Estimates for ideal, clean interfaces

[ML-r²SCAN+rVV10] cubic ZrRu(110) deposited on rhombohedral SmSI(0001) (remark: this method failed a lab check: work of separation): work of separation = 0.96 J m-2
[ML-r²SCAN+rVV10] rhombohedral Ga2O3(01-12) deposited on monoclinic Ta2O5(100): work of separation = 2.93 J m-2
[ML-r²SCAN+rVV10] film of Ce(001) on YVO4(100) (zircon structure) (remark: this method failed a lab check: a work of adhesion's change between two substrates): work of separation = 1.78 J m-2
[ML-r²SCAN+rVV10] cubic ZrIr3(100) deposited on tetragonal Cr5B3(101): work of separation = 6.03 J m-2
[ML-r²SCAN+rVV10] P4/mmm SrNb4O6(001) on Pa-3 MgSe2(100) (remark: this method failed a lab check: work of separation): work of separation = 1.03 J m-2
[ML-r²SCAN+rVV10] β′-TaRu(101) deposited on ZrSi2-type HfGe2(010): work of separation = 3.67 J m-2
[ML-r²SCAN+rVV10] rhombohedral Sb(0001) deposited on orthorhombic Ca2Si(100) (remark: this method failed a lab check: work of separation): work of separation = 0.68 J m-2
[ML-r²SCAN+rVV10] cubic LuRh2(110) deposited on rhombohedral TlSbTe2(10-14) (remark: this method failed a lab check: work of separation): work of separation = 2.38 J m-2
[ML-r²SCAN+rVV10] MoSi2-type TaNi2(110) deposited on cubic LaB6(111): work of separation = 3.01 J m-2
[ML-r²SCAN+rVV10] orthorhombic Cu3Ge(001) deposited on tetragonal Cr5B3(001): work of separation = 4.15 J m-2
[ML-r²SCAN+rVV10] B2 VTc(110) deposited on orthorhombic AuSn4(010): work of separation = 2.69 J m-2
[ML-r²SCAN+rVV10] trigonal GeO2(10-11) deposited on cubic Cs2TeCl6(100): work of separation = 0.28 J m-2
[ML-r²SCAN+rVV10] I41/amd Mo2N(100) on P-6m2 NbN(10-12): work of separation = 3.67 J m-2
[ML-r²SCAN+rVV10] rhombohedral PtTe(0001) deposited on hexagonal ScTe(10-10): work of separation = 0.45 J m-2
[ML-r²SCAN+rVV10] film of Ca(001) on NaCl(001) (rock salt structure) (remark: this method failed a lab check: a work of adhesion's change between two substrates): work of separation = 0.23 J m-2
[ML-r²SCAN+rVV10] orthorhombic ScSi(111) deposited on rock-salt ThP(100): work of separation = 1.58 J m-2
[ML-r²SCAN+rVV10] orthorhombic BaB2Se6(001) deposited on cubic Si(111): work of separation = 1.21 J m-2
[ML-r²SCAN+rVV10] hexagonal Al5C3N(0001) deposited on antifluorite Li2O(111): work of separation = 1.67 J m-2
[ML-r²SCAN+rVV10] tetragonal LaOCl(001) deposited on monoclinic Gd3BiO3(100): work of separation = 0.5 J m-2
[ML-r²SCAN+rVV10] film of Al(001) on C-terminated Ti3AlC(001) (antiperovskite structure) (remark: this method has passed no lab check, and failed one on pairs that react): work of separation = 2.5 J m-2
[ML-r²SCAN+rVV10] rhombohedral Bi3Se4(0001) deposited on hexagonal Ta2GaC(0001): work of separation = 3.08 J m-2
[ML-r²SCAN+rVV10] Cmcm TaB(010) on P4/mmm MnPt(001): work of separation = 4.82 J m-2
[ML-r²SCAN+rVV10] tetragonal VNi3(001) deposited on orthorhombic PdGe(011): work of separation = 3.26 J m-2
[ML-r²SCAN+rVV10] cubic YIr2(100) deposited on cubic CuI(100) (remark: this method failed a lab check: work of separation): work of separation = 1.39 J m-2